| crystal | space group | theory | magnitude of the hydrostatic piezoelectric coefficient d_h [pC/N] |
|---|---|---|---|
| Lu6MgGe2Se14 | #143 | ML-r2SCAN | 11.8 |